Surrogate-model predictions

formula & space group & case & functional & result \\
\hline
monoclinic HfO2 & P21/c & interstitial O atom in the first coordination shell of Y on the Hf sublattice & ML-HSE06 & binding energy (positive if they attract) (Y_Hf(-1) + O_i(+2) → Y_Hf–O_i(+1)) 0.94 eV \\
crystalline InGaZnO4, with Ga and Zn ordered in rows & - & substitutional tungsten on the indium sublattice beside a lanthanum atom occupying a gallium site & estimated HSE06 & binding energy (positive if they attract) (La_Ga(0) + W_In(+3) → La_Ga–W_In(+3)) 0.21 eV \\
wurtzite GaN & - & C_Ga-Ga_i complex & estimated HSE06 & stabilization energy of the pair in C_Ga(+1) + Ga_i(+1) + 2 e⁻ → C_Ga–Ga_i(0) 4.29 eV \\
m-ZrO2 & - & Hf on Zr's site next to interstitial Na & estimated HSE06 & binding energy associated with Hf_Zr(0) + Na_i(-1) → Hf_Zr–Na_i(-1) 0.08 eV \\
4H-SiC & - & complex of a single S atom replacing Si and the Ni interstitial at nearest-neighbour separation & estimated HSE06 & energy gain upon S_Si(0) + Ni_i(-1) → S_Si–Ni_i(-1) 1.14 eV \\
silicon & - & Ag at a Si site paired with an O_i interstitial & ML-HSE06 & charge-conserving binding energy for Ag_Si(-1) + O_i(0) → Ag_Si–O_i(-1) 0.5 eV \\
corundum (Al2O3) & - & P_Al-Fe_i pair & surrogate HSE06 & binding energy (positive if they attract) (Fermi level at mid-gap) -0.07 eV \\